Estimates, from a fitted model

The ML-estimated Debye temperature θ_D of YS$_{2}$ is generally given as 234 K.
At room temperature the ML-estimated Debye temperature Θ_D of Mn$_{0.9}$Fe$_{0.1}$CGe is approximately 442 K.
material=SrAl$_{0.7}$Ga$_{0.3}$Ge, property=ML-estimated θ_D, value=295 K
Datasheet — GdNiSb
ML-estimated Debye temperature Θ_D ........ 296 K
-- ML-estimated Debye characteristic temperature of LuPt$_{0.476}$Ni$_{0.204}$Si$_{3.13}$ is 420 K
Note that the room-temperature ML-estimated Debye temperature of TaNiB is 480 K.